Output of a DFT surrogate (not calculations)

When Y2V3Te8 (F-43m) is calculated with ML-HSE, the estimated band gap is 0.00 eV.
We ran ML-HSE on Cs2TlTiCl6 (P-1) and found that its estimated band gap is 2.63 eV.
We ran ML-DD-r2SCANH with spin-orbit coupling on IO<sub>5</sub>Sr<sub>2</sub> (#137) and found that its estimated band gap is 2.62 eV.
When BiCsO<sub>5</sub>Se (#2) is calculated with ML-evGW0, the estimated band gap is 6.05 eV.
When disodium tin trioxide (Na<sub>2</sub>SnO<sub>3</sub>) (#63) is calculated with ML-HSE, the estimated band gap is 3.66 eV.
When antifluorite diberyllium carbide is calculated with ML-QSGW, the estimated band gap is 2.58 eV.
When SrGa4O7 (C2/c) is calculated with an ML model of an optimally tuned hybrid with spin-orbit coupling, the estimated band gap is 5.74 eV.
When Ba4CaY3BeF21 (C2/c) is calculated with ML-HSE, the estimated band gap is 9.38 eV.
When HfMgO<sub>6</sub>ZnZr (#1) is calculated with ML-HSE, the estimated band gap is 5.67 eV.
When TiNi2ZnSb2 (I-42d) is calculated with ML-HSE, the estimated band gap is 0.46 eV.
We ran ML-HSE on CaInNi (#129) and found that its estimated band gap is 0.00 eV.
When CaNb<sub>4</sub>O<sub>14</sub>Tl<sub>4</sub>Zn (#11) is calculated with ML-HSE, the estimated band gap is 2.48 eV.
When Ac2Sn2O7 (P-6m2) is calculated with ML-HSE, the estimated band gap is 3.56 eV.
When AmO<sub>7</sub>PbSr<sub>4</sub> (#79) is calculated with ML-HSE, the estimated band gap is 1.47 eV.
When BiF<sub>7</sub>Ra<sub>2</sub> (#36) is calculated with ML-HSE, the estimated band gap is 6.35 eV.
When rubidium lanthanum tungstate (RbLaW<sub>2</sub>O<sub>8</sub>) (#12) is calculated with ML-HSEsol, the estimated band gap is 5.30 eV.